These notes report only estimates from a machine-learned model of what the named methods would give, not calculations or measurements. Some random noise has been added.

ML-predicted r2SCAN segregation energy per dopant atom for C at an interstitial site at the interface between ScSi and Ge(001) (remark: an idealized interface): about -3.8 eV.
For the interface segregation energy (referenced to the dopant inside the semiconductor, negative if the best interface site attracts it) for Ga on the Si sublattice sitting between the amorphous Ti0.8B0.2O1.63N0.18 film and the SiGe(001) surface (remark: an idealized interface; a learned potential made the glass), the ML-predicted r2SCAN value is 0.0 eV.
The ML-predicted r2SCAN value of the minimum segregation energy (interface minus semiconductor interior, at the most favourable site) for one S atom in an interstitial position at the interface of RhGa on SiGe(110) (remark: an idealized interface) is -2.20 eV.
The short answer is that the ML-predicted r2SCAN dopant segregation energy for an interface between amorphous ScTaO4 and SiGe(001) containing In substituting for Si (remark: an idealized interface; a learned potential made the glass) is -0.45 eV.
For the dopant segregation energy of interstitial Co located at the Si(110)/VGe2 boundary (remark: an idealized interface), ML-predicted r2SCAN yields -2.82 eV.
Here the bulk-to-interface segregation energy for Se occupying one Si site at the junction of Ta2B (relaxed from COD 1511330) and Si(111) (remark: an idealized interface) is given by ML-predicted r2SCAN as -2.3 eV.
Note that the ML-predicted r2SCAN segregation energy for one C atom in an interstitial position at an interface site in the ZrRh3/Ge(110) stack (remark: an idealized interface) is about -2.2 eV.
With the ML-predicted r2SCAN functional, the bulk-to-interface transfer energy (dopant energy at the best interface site minus that in the semiconductor) for the Fe interstitial at the interface of SiGe(110) with an overlayer of NiGe (remark: an idealized interface) works out to about -2.5 eV.
Note on S on the Ge sublattice at the boundary between Ge(001) and a film of HfW2 (remark: an idealized interface): interface segregation energy (referenced to the dopant inside the semiconductor, negative if the best interface site attracts it) with ML-predicted r2SCAN is about -2.7 eV.
The table lists the ML-predicted r2SCAN bulk-to-interface transfer energy (dopant energy at the best interface site minus that in the semiconductor) for Bi substituting for Si at the interface between MnSi (FeSi type) and SiGe(001) (remark: an idealized interface) as -0.70 eV.
For an interface between YGa2 (relaxed from COD 1523117) and Si(001) containing an interstitial Li atom (remark: an idealized interface), the ML-predicted r2SCAN dopant segregation energy (positive if the dopant prefers the semiconductor interior to every interface site) is about -0.11 eV.
The ML-predicted r2SCAN result for the segregation energy per dopant atom of the Co interstitial located at the Si(110)/SrGe (relaxed from COD 2311053) boundary (remark: an idealized interface) is about -2.05 eV.
Our ML-predicted r2SCAN estimate of the interface segregation energy (lowest-energy interface site minus semiconductor bulk site) for one Ta atom in an interstitial position where Sc2Pt meets Si(001) (remark: an idealized interface) is -2.1 eV.
Within the ML-predicted r2SCAN approximation, the interface segregation energy (referenced to the dopant inside the semiconductor, negative if the best interface site attracts it) for Na at an interstitial site located at the Ge(110)/ZrSi2 (C49) boundary (remark: an idealized interface) takes the value -0.9 eV.
What does ML-predicted r2SCAN give for the minimum segregation energy (interface minus semiconductor interior, at the most favourable site) of the Mo_i defect at the plane of contact between PdAs2 (relaxed from COD 9012346) and Si(001) (remark: an idealized interface)? -1.9 eV.
Within the ML-predicted r2SCAN approximation, the solute segregation energy (energy with the dopant at its preferred interface site less that with it in the semiconductor) for one Ru atom in an interstitial position at the interface of Si(001) with an overlayer of Eu (remark: an idealized interface) takes the value -5.5 eV.
If ML-predicted r2SCAN is used for an extra Pd atom between lattice sites at the interface of Ge(001) with an overlayer of YSi (remark: an idealized interface), the resulting interfacial segregation energy is -1.36 eV.
For the Ge_Si substitutional defect at the interface of Si(110) with an overlayer of Gd3Si5 (remark: an idealized interface), the minimum segregation energy (interface minus semiconductor interior, at the most favourable site) expected from ML-predicted r2SCAN is 0.3 eV.
